Machine-learning estimates, not calculations

Q: What does surrogate r2SCAN+rVV10 give for a film of LaRh(001) (Cmcm) on AlAs(110) (F-43m) (remark: this method failed a lab check: work of separation)?
A: The ideal work of separation is 1.99 J m-2.

Task: estimate the surrogate r2SCAN+rVV10 result for the rutile-type SiO2(110)–Os(0001) interface (remark: this method failed a lab check: a work of adhesion's change between two substrates).
Answer: ideal work of separation 1.05 J m-2

Task: estimate the surrogate r2SCAN+rVV10 result for a film of NiMnSb(111) (F-43m) on PtSi(011) (Pnma).
Answer: ideal work of separation 2.89 J m-2

Q: What does surrogate r2SCAN+rVV10 give for Pm-3m ScPd3(111) on P63/mmc C(0001)?
A: The ideal work of separation is 0.65 J m-2.

Task: estimate the surrogate r2SCAN+rVV10 result for the Mo2N(100)–Ba(110) interface (remark: this method has passed no lab check, and failed one on pairs that react).
Answer: ideal work of separation 1.69 J m-2

Task: estimate the surrogate r2SCAN+rVV10 result for a film of Co(10-10) (P6_3/mmc) on ZnO2H2(010) (P2_12_12_1) (remark: this method failed a lab check: work of separation).
Answer: ideal work of separation 1.48 J m-2

Q: What does surrogate r2SCAN+rVV10 give for Fm-3m CaO(100) on P-3m1 MgAl2C2(0001)?
A: The ideal work of separation is 0.79 J m-2.

Task: estimate the surrogate r2SCAN+rVV10 result for a film of BiVO4(110) (C2/c) on AgAlO2(11-20) (P6_3/mmc).
Answer: ideal work of separation 1.09 J m-2

Q: What does surrogate r2SCAN+rVV10 give for the La2O3(0001)–Y(0001) interface (remark: this method failed a lab check: a work of adhesion's change between two substrates)?
A: The ideal work of separation is 1.55 J m-2.

Task: estimate the surrogate r2SCAN+rVV10 result for a film of MoP(10-11) (P-6m2) on PdTe(10-10) (P6_3/mmc).
Answer: ideal work of separation 2.02 J m-2

Task: estimate the surrogate r2SCAN+rVV10 result for a film of Ti8C5(01-12) (R-3m) on Cd(10-11) (P6_3/mmc).
Answer: ideal work of separation 2.21 J m-2

Q: What does surrogate r2SCAN+rVV10 give for P-3m1 Sc2C(01-11) on Cmmm Ta5B6(010)?
A: The ideal work of separation is 3.97 J m-2.

Task: estimate the surrogate r2SCAN+rVV10 result for F-43m BAs(111)A on Fm-3m CaF2(111).
Answer: ideal work of separation 0.36 J m-2

Q: What does surrogate r2SCAN+rVV10 give for P63/mmc Mg(10-10) on Pm-3m Ni3Si(110)?
A: The ideal work of separation is 3.27 J m-2.

Task: estimate the surrogate r2SCAN+rVV10 result for the LiAlO2(100)–Y(0001) interface (remark: this method failed a lab check: a work of adhesion's change between two substrates).
Answer: ideal work of separation 0.74 J m-2

Task: estimate the surrogate r2SCAN+rVV10 result for a film of Nb3S4(11-20) (P6_3/m) on Ca2SnO4(010) (Pbam) (remark: this method failed a lab check: work of separation).
Answer: ideal work of separation 1.3 J m-2